According to ML-HSE, CaGa2Te4 in Fddd has a below-gap reflectance of 0.233.